Estimates for ideal, clean interfaces

Formula	Functional	Remark	Interface separation energy [J m⁻²]
Pm-3m ScPt3(100)/P-4m2 Si3Ge(210) [diamond structure (310)] interface	ML-estimated r2SCAN+rVV10	this method failed a lab check: work of separation	3.85
Fm-3m Al(111)/P-31c Ti3O(10-11) interface	ML-estimated r2SCAN+rVV10	-	3.41